Surrogate-model predictions for possibly hypothetical materials (not calculations)

ML titanium trisulfide/tantalum carbide (100) interface by ML-r2SCAN+rVV10 -> unrelaxed separation energy per unit area 0.99 J/m2
ML tin monoxide/palladium(110) interface by ML-r2SCAN+rVV10 -> unrelaxed separation energy per unit area 2.58 J/m2
monolayer PdSe2 on Pt(100) by ML-r2SCAN+rVV10 -> unrelaxed separation energy per unit area 2.27 J/m2
ML MoSSe (S side down)/hafnium ditelluride interface by ML-r2SCAN+rVV10 -> unrelaxed separation energy per unit area 0.26 J/m2
ML bismuth oxybromide/hafnium ditelluride interface by ML-r2SCAN+rVV10 -> unrelaxed separation energy per unit area 0.20 J/m2
ML palladium diselenide/Ta2Se interface by ML-r2SCAN+rVV10 -> unrelaxed separation energy per unit area 0.37 J/m2
ML titanium trisulfide/zirconium silicon telluride interface by ML-r2SCAN+rVV10 -> unrelaxed separation energy per unit area 0.30 J/m2
ML lead iodide/silver(100) interface by ML-r2SCAN+rVV10 -> unrelaxed separation energy per unit area 0.40 J/m2